Estimated by a model fitted to DFT

estimated r2SCAN+rVV10 predicts that β-Co(100) with a Nb3Si2(111) overlayer has a work of separation (WoS) of 4.21 J m-2.
estimated r2SCAN+rVV10 gives Ca3WO6(10-1) with a SnO2(100) overlayer a work of separation (WoS) of 2.39 J m-2.
estimated r2SCAN+rVV10 gives P63/mmc MnAs(10-10) on P4/mmm NbRu(101) a work of separation (WoS) of 2.93 J m-2.
estimated r2SCAN+rVV10 predicts that Pm-3m NdZn(110) on Pm-3m SrTiO3(100) (remark: this method failed a lab check: work of separation) has a work of separation (WoS) of 1.96 J m-2.
estimated r2SCAN+rVV10 gives Fm-3m TaC(100) on Pm-3m LaCd(110) a work of separation (WoS) of 1.86 J m-2.
estimated r2SCAN+rVV10 predicts that MgI2(01-11) with a Rb2HgO2(101) overlayer has a work of separation (WoS) of 0.97 J m-2.
estimated r2SCAN+rVV10 gives CaCN2(01-12) with an YIr2(111) overlayer (remark: this method failed a lab check: work of separation) a work of separation (WoS) of 1.22 J m-2.
estimated r2SCAN+rVV10 gives P4/mmm CuAu(001) on Pmmm KAuO2(010) (remark: this method failed a lab check: work of separation) a work of separation (WoS) of 0.33 J m-2.
estimated r2SCAN+rVV10 gives hexagonal MoTe2(0001) with a ZnSnSb2(101) overlayer a work of separation (WoS) of 0.23 J m-2.
estimated r2SCAN+rVV10 predicts that R3m NiS(02-21) on P-3m1 CaMg2N2(0001) (remark: this method failed a lab check: work of separation) has a work of separation (WoS) of 1.07 J m-2.
estimated r2SCAN+rVV10 predicts that P-62m TaN(11-20) on Im-3m Li(110) has a work of separation (WoS) of 2.7 J m-2.
estimated r2SCAN+rVV10 gives SrPd5(11-21) with a MgPd(110) overlayer a work of separation (WoS) of 2.59 J m-2.
estimated r2SCAN+rVV10 gives BaAl2Te4(100) with a Ca3V2O8(201) overlayer a work of separation (WoS) of 0.46 J m-2.
estimated r2SCAN+rVV10 predicts that As2S3(010) with a La2GeI2(0001) overlayer has a work of separation (WoS) of 0.19 J m-2.
estimated r2SCAN+rVV10 predicts that ZrRu(100) with a Nb3Al2C(100) overlayer has a work of separation (WoS) of 5.25 J m-2.
estimated r2SCAN+rVV10 predicts that Fm-3m ScB12(110) on R-3 Mo3Te4(10-11) has a work of separation (WoS) of 1.36 J m-2.